Surrogate-model predictions

* P-6m2 WC(10-10) on Fd-3m MgRh2O4(110): surrogate r2SCAN+rVV10 (remark: this method failed a lab check: work of separation) ideal work of separation 3 J/m²
* film of TiB(001) on PbS(100): surrogate r2SCAN+rVV10 (remark: this method failed a lab check: work of separation) ideal work of separation 2.8 J/m²
* film of Bi(01-12) on ZnTe(110): surrogate r2SCAN+rVV10 (remark: this method failed a lab check: work of separation) ideal work of separation 0.3 J/m²
* film of NiS(11-20) on orthorhombic BaTiO₃(100): surrogate r2SCAN+rVV10 (remark: this method failed a lab check: work of separation) ideal work of separation 0.8 J/m²
* Fm-3m CaSe(100) on Ima2 Sr2In2O5(100): surrogate r2SCAN+rVV10 ideal work of separation 1.1 J/m²
* Ir(001) on top of Si₂N₂O(010) (sinoite structure): surrogate r2SCAN+rVV10 (remark: this method failed its lab check) ideal work of separation 2.8 J/m²
* R-3c LaCuO3(01-12) on P-3m1 CaI2(0001): surrogate r2SCAN+rVV10 (remark: this method failed a lab check: work of separation) ideal work of separation 0.3 J/m²
* film of AgGaS₂(101) on InGaO₃(11-20): surrogate r2SCAN+rVV10 ideal work of separation 1 J/m²
* film of Ag(111) on Rh₂S₃(100): surrogate r2SCAN+rVV10 (remark: this method failed a lab check: work of separation) ideal work of separation 1.5 J/m²
* P63/mmc Zr(0001) on Fm-3m AcH2(111): surrogate r2SCAN+rVV10 ideal work of separation 2.1 J/m²
* film of K₂Pt(111) on GaS(0001): surrogate r2SCAN+rVV10 ideal work of separation 0.3 J/m²
* Fe(110) on top of YAlO₃(010) (orthorhombic perovskite structure): surrogate r2SCAN+rVV10 (remark: this method failed a lab check: a work of adhesion's change between two substrates) ideal work of separation 2.3 J/m²
* I4/mmm NbGa3(112) on I-4 ZnGa2Te4(100): surrogate r2SCAN+rVV10 (remark: this method failed a lab check: work of separation) ideal work of separation 0.8 J/m²
* film of Sn(110) on LaSeF(10-14): surrogate r2SCAN+rVV10 (remark: this method failed a lab check: work of separation) ideal work of separation 0.7 J/m²
* film of LaSn₃(110) on PdS(110): surrogate r2SCAN+rVV10 (remark: this method failed a lab check: work of separation) ideal work of separation 2.1 J/m²
* film of Rh₂P(100) on Hf(0001): surrogate r2SCAN+rVV10 ideal work of separation 5.9 J/m²
* film of PtF₄(110) on SnWO₄(010): surrogate r2SCAN+rVV10 ideal work of separation 0.9 J/m²
* film of KF(100) on Cu₂ZnSnSe₄(001): surrogate r2SCAN+rVV10 ideal work of separation 0.5 J/m²
* film of Cu(100) on PtCoO₂(0001): surrogate r2SCAN+rVV10 ideal work of separation 5.2 J/m²
* film of Ir₂P(110) on Pt(110): surrogate r2SCAN+rVV10 ideal work of separation 4.4 J/m²
* film of CeO₂(110) on K₂Pt(110): surrogate r2SCAN+rVV10 ideal work of separation 1.2 J/m²
* film of V₂AlC(0001) on HoN(100): surrogate r2SCAN+rVV10 (remark: this method failed a lab check: work of separation) ideal work of separation 3.1 J/m²
* film of MgGeAs₂(110) on hexagonal Si₃N₄(11-20): surrogate r2SCAN+rVV10 ideal work of separation 1.8 J/m²
* film of HfSi(210) on Ti(10-11): surrogate r2SCAN+rVV10 ideal work of separation 3.6 J/m²